Estimated by a model fitted to DFT

| Compound | Method | Remark | Work of separation [J m-2] |
|---|---|---|---|
| P-3m1 Pr2O3(0001) on C2/m Zn2V2O7(110) | ML-estimated r2SCAN+rVV10 | - | 1.5 |
| tetragonal TiAl3(112)/cubic HgF2(110) | ML-estimated r2SCAN+rVV10 | this method failed a lab check: work of separation | 3.86 |